Machine-learning estimates, not calculations

Within estimated r²SCAN+rVV10, C40 TaGe2(0001)/fcc Pd(111) is found to have an interfacial work of separation of 4.14 J/m².
body-centered tetragonal In(110)/CsCl-type NdZn(110) was studied in estimated r²SCAN+rVV10, where its interfacial work of separation equals 1.76 J/m².
CsCl-type SmRh(111)/trigonal CaMg2Bi2(10-11) was studied in estimated r²SCAN+rVV10 (remark: this method failed a lab check: work of separation), where its interfacial work of separation equals 1.68 J/m².
Within estimated r²SCAN+rVV10, orthorhombic Nb2B3(010)/tetragonal W5Si3(100) is found to have an interfacial work of separation of 2.92 J/m².